These calculated values have been blurred a little, so none is exact

approximate HSE06 gives a vacancy of O next to interstitial H in HfO2 [Pca21] (remark: the atom fills the vacancy) a transition level above valence band (+1/-1) of 5.52 eV.
approximate HSE06 gives the complex formed by Al incorporated on the Ge sublattice and Hf incorporated on the Ge sublattice in hexagonal GeO2 (remark: the host may rearrange around Al_Ge–Hf_Ge(+1)) a transition level above valence band (+1/0) of 0.22 eV.
approximate HSE06 gives the complex formed by Mg incorporated on the B sublattice and Mg incorporated on the B sublattice in h-BN [No. 194] (remark: Mg_B–Mg_B(+2) can rearrange into a lower defect; the host may rearrange around Mg_B–Mg_B(+2); the host may rearrange around Mg_B–Mg_B(+1); Mg_B–Mg_B can rearrange into a lower defect) a transition level above valence band (+2/+1) of -0.27 eV.
approximate HSE06 predicts that the complex formed by As incorporated on the N sublattice and Fe incorporated on the Ga sublattice in wurtzite GaN [No. 186] has a transition level above valence band (+1/0) of 1.43 eV.
approximate HSE06 predicts that Ti incorporated on the Ga sublattice in beta-Ga2O3 [No. 12] has a transition level above valence band (+1/0) of 3.56 eV.
approximate HSE06 gives the complex formed by a Ti vacancy defect and a H interstitial in tetragonal TiSrO3 (remark: sensitive to the host's soft mode; the perfect host can distort, which the reference lacks; the host may rearrange around v_Ti–H_i(+1)) a transition level above valence band (+1/-3) of 1.38 eV.
approximate HSE06 predicts that Sb on Ge's site next to Sb on Ge's site in diamond-cubic Ge [Fd-3m] has a transition level above valence band (+2/0) of 0.61 eV.
approximate HSE06 gives F incorporated on the O sublattice in cubic Y2O3 a transition level above valence band (+1/-1) of 5.34 eV.
approximate HSE06 gives the complex formed by Si incorporated on the In sublattice and an In vacancy defect in CuAu-I ordered GaInAs2 (ordered alloy) a transition level above valence band (0/-1) of 0.25 eV.